Sr4ScTaO8 [Cmmm] by ML-r²SCAN → highest polar longitudinal frequency 769 cm-1
C11H24N2O4 [P1] by ML-r2SCAN+rVV10 and r2SCAN → highest polar longitudinal frequency 3348 cm-1
copper niobate (CuNb2O6) [Pmmm] by ML-r2SCAN and HSE06 → highest polar longitudinal frequency 905 cm-1
WMoSe2O2 [P-3m1] by ML-r2SCAN and r2SCAN+rVV10 → highest polar longitudinal frequency 670 cm-1
SrCuTiSe3 [Cmcm] by ML-r²SCAN → highest polar longitudinal frequency 257 cm-1
K3Mg3AlAs4 [P6_3mc] by ML-r2SCAN+rVV10 and r2SCAN → highest polar longitudinal frequency 376 cm-1
Ba2ZnV2O8 [P2_1/c] by ML-r2SCAN+U and HSE06 → highest polar longitudinal frequency 955 cm-1
GeSiSe4 [I222] by ML-r2SCAN and r2SCAN+rVV10 → highest polar longitudinal frequency 449 cm-1